a Tm(0001)/YN(100) stack was studied in ML-r²SCAN+rVV10 (remark: this method failed a lab check), where its interfacial work of separation equals 1.9 J/m².

Y7Ti2Co9Pt (P6/mmm) was studied in ML-r²SCAN, where its elastic shear modulus equals 38 GPa.

Within ML-r²SCAN+rVV10, a Li2ZrF6(10-10)/Ru(0001) stack (remark: this method failed a lab check) is found to have an interfacial work of separation of 0.5 J/m².

Within ML-r²SCAN, SiO2/HfO2 (amorphous, oxide dipole layer with Dy/Ho = 75/25) (remark: a learned potential made the glass; this method failed a lab check; the HfO2 is largely crystalline) is found to have a ΔV_T of -0.37 V.

a RbAcTa2O7(111) slab (P4/mmm) (from the bulk band edges) was studied in ML-HSE06, where its IP equals 6.5 eV.

Within ML-r²SCAN, Nd2Cd3Sc5 (Ibam) is found to have a plasma energy of 1.8 eV.

a WTc4Ga3(310) slab (I4/mcm) was studied in ML-r²SCAN, where its E_surf equals 2.2 J/m².

A dilute Sn dopant in elemental ruthenium (Ru) (P63/mmc) was studied in ML-r²SCAN, where its enthalpy of dissolution of the solute from its elemental form equals 0.8 eV.

Within ML-HSE06, NaBaP3O9 (P-6) is found to have a predicted band gap of 7.0 eV.

Within ML-r²SCAN, Mg2TiGeO6 (R3) (at 300 K) is found to have an isotopically pure lattice thermal conductivity of 10 W/m·K.

1L antimonene supported on Re(10-10) was studied in ML-r²SCAN+rVV10, where its ideal work of separation (unrelaxed) equals 3.2 J/m².

amorphous Sn45Ga44Zn11 oxide was studied in ML-r²SCAN+rVV10 (remark: a learned potential made the glass), where its Young's modulus of elasticity equals 126 GPa.

Ge-site Sb (Sb_Ge) in orthorhombic dicalcium germanide was studied in ML-r²SCAN with HSE06 band edges (remark: further charges may be stable), where its trap level E_t − E_v (+/0) equals 0.7 eV.

Sr5SnS4 (I4/m) was studied in ML-r²SCAN, where its plasma energy equals 1.9 eV.

Within ML-r²SCAN+rVV10, meridianiite (MgSO4·11H2O) is found to have an electron effective mass of 0.5 m_0.

Within ML-r²SCAN and r²SCAN+rVV10, Sc3AlSe3S3 (R3) is found to have a clamped-ion dielectric permittivity ε(∞) of 7.7.

a NiSb(10-10)/SrP(10-10) stack was studied in ML-r²SCAN+rVV10 with HSE06 band edges (remark: this method failed a lab check), where its n-type SBH equals 0.5 eV.

Within ML-r²SCAN+U+rVV10, TiH10Hg8O12 (P-1) is found to have a compression modulus of 31 GPa.

Within ML-r²SCAN with HSE06 band edges, O-site F (F_O) in silicon(IV) oxide (SiO2) (C2221) (remark: further charges may be stable) is found to have a trap level E_t − E_v (0/−) of 5.2 eV.

an ordered Sr0.4Ca0.6H2(20-1) slab (Cm) was studied in ML-r²SCAN, where its E_surf equals 0.6 J/m².

Within ML-r²SCAN+rVV10, Fe3O4I (P2/c) is found to have a predicted band gap of 0.7 eV.

CaBiReO6 (P21) was studied in ML-r²SCAN, where its elastic shear modulus equals 24 GPa.

Within ML-r²SCAN+rVV10, a CuAlSe2(101)/MgF2(110) stack (remark: this method failed a lab check) is found to have an interfacial work of separation of 0.5 J/m².

Within ML-r²SCAN+rVV10, amorphous La65Bi35 oxide (remark: a learned potential made the glass) is found to have a ρ of 6.9 g/cm3.